formula, symmetry, system, method, remark, result
Ba1 Ce2 Ga2 O8, "C2/c, #15", "Ce_Ga, in the growth that favours it most", ML-r2SCAN with HSE06 band edges, further charges may be stable, formation energy with Fermi level in mid gap 0.56 eV
Ag2 S2 Se1 Si1, "Imm2, #44", "V_Se, in the growth that favours it most", ML-r2SCAN with HSE06 band edges, further charges may be stable, formation energy with Fermi level in mid gap 1.47 eV
As8 B2 Ga21 In1 Sb16, "F-43m, #216", Mgᵢ, "an ML model of the study of a defect (r2SCAN+rVV10, against HSE06's band edges)", further charges may be stable, "defect's formation energy in mid-gap, under the growth that favours it 1.56 eV"
Cu2TiO4, P1, "interstitial Ti, in the growth that favours it most", ML-r2SCAN with HSE06 band edges, further charges may be stable, formation energy with Fermi level in mid gap 2.77 eV
Na14Sn3GeO15, P-1, "Mg on Na's site, in the growth that favours it most", ML-r2SCAN with HSE06 band edges, further charges may be stable, formation energy with Fermi level in mid gap -0.23 eV
barite (barium sulfate), -, "F_O, in the growth that favours it most", ML-r2SCAN with HSE06 band edges, further charges may be stable, formation energy with Fermi level in mid gap 0.82 eV
O1 P1 Y1 Zn1, "R-3m, #166", "Hᵢ, in the growth that favours it most", ML-r2SCAN with HSE06 band edges, further charges may be stable, formation energy with Fermi level in mid gap 0.79 eV
Al2 Cu2 Se1 Te3, "C2, #5", "F_Te, in the growth that favours it most", ML-r2SCAN+rVV10 with HSE06 band edges, further charges may be stable, formation energy with Fermi level in mid gap 2.67 eV